ML-r2SCAN meta-GGA gives the (310) surface of EuRhIn2 (Cmcm) an E_ads(F) from r2SCAN of -1.91 eV.